Properties predicted by machine learning (not first-principles results).

With ML-r²SCAN+rVV10 with HSE06 band edges, we obtain for Ti₅Si₄(001) (P4₁2₁2) on AlSb(110) (F4̄3m) (remark: this method failed a lab check) an electron barrier height of 0.97 eV.